Estimated by a model fitted to DFT

compound	symmetry	system	method	remark	result
wurtzite AlN	-	C on N's site next to interstitial N	ML-HSE06	shallow levels aren't counted	location of ε(-2/-4) above the valence band edge 5.53 eV
α-Al2O3	-	Ca on Al's site next to Ni on Al's site	ML-HSE06	shallow levels aren't counted	-2/-3 level, VBM-referenced 7.13 eV
4H-SiC	-	missing Si atom beside a Hf atom occupying a C site	ML-predicted HSE06	shallow levels aren't counted	ε(0/-1) referenced to the valence band edge 1.91 eV
polar orthorhombic HfO2	-	Lu substituting for Hf paired with a single Nb atom replacing Hf at nearest-neighbour distance	ML-HSE06	shallow levels aren't counted	ε(-2/-3) above the valence band maximum 5.71 eV
Hf0.5Zr0.5O2 in hafnia's polar orthorhombic form, with Hf and Zr in alternate (001) planes	-	tungsten replacing a hafnium atom paired with the zirconium vacancy	surrogate HSE06	shallow levels aren't counted	ε(+1/-2) − E_V 1.51 eV
α-quartz SiO2	-	Ge atom occupying a Si site next to substitutional P on the O sublattice	ML-estimated HSE06	shallow levels aren't counted	+1/0 ionization level above the VBM 2.9 eV
diamond cubic Si	Fd-3m	Pt on Si's site next to interstitial vanadium (V, which isn't a vacancy)	surrogate HSE06	shallow levels aren't counted	(+1/0) defect level above the top of the valence band 0.62 eV